Surrogate-model predictions for materials that may not exist:

1. MgGa2ZrN4 in Pc: ML-r2SCAN, quasi-harmonic to first order αV/3 at room temperature (r2SCAN) 4.1 ×10⁻⁶ K⁻¹
2. Ti4P3 on c-BN(110): ML-r2SCAN with HSE06 band edges (remark: this method failed a lab check) electron injection barrier 3.20 eV
3. a-(Lu₂O₃)₀.₈₅(Y₂O₃)₀.₁₅: ML-r2SCAN+rVV10 (remark: a learned potential made the glass) density (d) 8.64 g/cc
4. Ta8B11 in Cmcm: ML-r2SCAN shear modulus μ 232 GPa
5. EuCo₂O₂Br₂ in P1, triclinic: ML-r2SCAN shear modulus μ 17.6 GPa
6. Cs2Sr2Ho3Ag3S9 in P21: ML-GW (G0W0 from r2SCAN) (remark: 4f levels left out) estimated electronic band gap 2.92 eV
7. monolayer h-BN on Cd(10-10): ML-r2SCAN+rVV10 Wad (unrelaxed) 0.31 J m⁻²
8. MnCrP₂O₇ in P2₁, monoclinic: ML-r2SCAN+U hole effective mass mh* 11.3 m_0
9. Ca₂Ir in Pnma, orthorhombic: ML-r2SCAN plasma frequency ωp 2.62 eV
10. ZrSiSe2Br5 in C2/m: ML-HSE06 estimated electronic band gap 2.21 eV
11. Ta3C2H in R3m, Ta migration by the vacancy mechanism, path: the easiest: ML-r2SCAN on a learned potential's paths activation barrier for hopping 3.34 eV
12. β-In0.25Ga1.75O3/β-In0.5Ga1.5O3 on β-Al0.75In0.25GaO3(001): an ML model of a dielectric-dependent hybrid+SOC (remark: this method failed a lab check) valence band step from β-In₀.₅Ga₁.₅O₃ to β-In₀.₂₅Ga₁.₇₅O₃ -0.13 eV